# Surrogate-model predictions for materials that may not exist

Crystal; Space group; Theory; Young's modulus (Y) [GPa]
Zn5TlGaO8; Imm2, #44; ML-r2SCAN; 116
La2HfTiO7; Ima2; ML-r2SCAN; 201
Y2MgNi2Cd2; R-3m, #166; ML-r2SCAN; 70
Tl5CoZrSnO5F6; P4/nmm, #129; ML-r²SCAN+U+rVV10; 75
RbMnP2S7; C2, #5; ML-r²SCAN+rVV10; 28.3
ordered MgTe0.2Se0.6S0.2; P3m1, #156; ML-r2SCAN; 45.6
FeS2Cl5; P1, #1; ML-r²SCAN+D4; 12.2
LiCu6Mg3; P21/m, #11; ML-r2SCAN; 88
K2Ir4O7; P-31m; ML-r²SCAN+U; 87
GaRh3Tl12; R-3, #148; ML-r²SCAN+rVV10; 40.1
Zr4SiTe4; C2/m, #12; ML-r²SCAN+rVV10; 94
BaPt2O2; I4/mmm, #139; ML-r2SCAN; 115
CoAuSn4; P4/mmm, #123; ML-r2SCAN; 68
Hf2Ti9GaAs8P2; Cm, #8; ML-r²SCAN+rVV10; 200
Ge2TiIn4S; P-6m2, #187; ML-r2SCAN; 48.9
ordered CdSb0.25P0.75; Pc, #7; ML-r²SCAN+rVV10; 68
Y3RhGa2; P4/mmm, #123; ML-r2SCAN; 86
NaGaSe2; I-4m2, #119; ML-r²SCAN+rVV10; 35.0
MgCr2O7; P21; ML-r2SCAN; 31.5
CdTiSn2S5; Cmc21; ML-r²SCAN+rVV10; 46.2
LiTl3Ag2Cd2Hg2S10; C222, #21; ML-r2SCAN; 37.3
Tl2Ni3CuGa4; P-4m2; ML-r2SCAN; 62
La10Ga2NiAg2C8N; Imm2, #44; ML-r2SCAN; 88
TcTeI6; P32, #145; ML-r²SCAN+rVV10; 15.5
Sr6Zn9Cu4Pt; P3m1; ML-r2SCAN; 53
Y3Si3Ag2HgPb4; P4/mmm; ML-r2SCAN; 57
SrSc4Si5O17; P21/m; ML-r2SCAN; 168
VBiRh3S2; P-3m1; ML-r2SCAN; 105
Li2BeZnGa2As4; P-4m2, #115; ML-r²SCAN+rVV10; 116
Hf4ZrRhSb2; I4/mcm, #140; ML-r2SCAN; 129
Hf2MoAg; Aea2; ML-r2SCAN; 133
La3Zn; I4/mmm, #139; ML-r2SCAN; 47.0